Calculated results with some random noise added

monoclinic HfO₂ (P2₁/c), Ca_Hf-Sn_Hf pair / approximate DFT-HSE06 (remark: the host may rearrange around Ca_Hf–Sn_Hf(0)) / transition level above valence band (0/-2) 1.29 eV
alpha-quartz SiO2 (P3221), Hf on Si's site next to S on O's site / approximate DFT-HSE06 (remark: the host may rearrange around Hf_Si–S_O(+2)) / transition level above valence band (+2/+1) 0.45 eV
4H-SiC (P63mc), P on Si's site next to P on Si's site / approximate DFT-HSE06 / transition level above valence band (+1/0) 2.91 eV
wurtzite GaN, Ge_Ga-Li_Ga pair / approximate DFT-HSE06 / transition level above valence band (+1/0) 0.26 eV
θ-Al₂O₃, Hf_Al-N_O pair / approximate DFT-HSE06 / transition level above valence band (-1/-2) 6.06 eV
diamond cubic Si (Fd-3m), Se on Si's site next to interstitial Ni / approximate DFT-HSE06 / transition level above valence band (+1/0) 0.65 eV